Q: What does ML-DFT-r2SCAN give for V3CuNi6Pt2 in C2/m?
A: The reflectivity (633 nm) is 67.7 %.

Q: What does ML-r2SCAN+rVV10 give for amorphous As40Ge17Ti32Se11 (remark: a learned potential made the glass)?
A: The average bond length is 2.504 Å.

Task: estimate the ML-DFT-r2SCAN result for SrPd4SbAs2 in P4/mmm.
Answer: ⟨ε_2^inter⟩ (800–2500 nm) 22.9

Task: estimate the ML-r2SCAN+rVV10 result for RbBa3GeSb3 in C2/c.
Answer: E(VB) − E(VB−1) 0.010 eV

Task: estimate the ML-r2SCAN + spin-orbit coupling result for Ba2Hf3Te4S5 in R3.
Answer: E_g (r2SCAN+SOC) 0.83 eV

Q: What does ML-DD-r2SCANH with spin-orbit coupling give for Ca6AsPI6 in P21?
A: The lowest direct band-to-band transition energy minus band gap in DD-r2SCANH is 0.018 eV.

Task: estimate the ML-DFT-r2SCAN result for Ti2PtAl3 in R-3m.
Answer: 11 component of the elastic stiffness tensor in Voigt notation 269 GPa

Q: What does ML-DFT-r2SCAN give for BiCuVO6 in P2/m?
A: The shear sound velocity is 2.93 km s⁻¹.